Predictions of a model fitted to DFT for known or invented materials (not simulated directly).

| compound | space group | theory | isotope-pure κ$_{ph}$ at T = 300 K, averaged over directions (BTE, r2SCAN) [W m-1 K-1] |
|---|---|---|---|
| AlNb$_3$N$_6$ | Cmc2$_1$ | ML-r2SCAN meta-GGA | 8.5 |
| Sn$_2$BeMgP$_4$ | I$\bar{4}$ | ML-r2SCAN+rVV10 | 23.3 |
| Be$_2$SeS | P3m1 | ML-r2SCAN+rVV10 | 92 |
| BaAs$_2$Se$_4$ | Cc | ML-r2SCAN+rVV10 | 0.51 |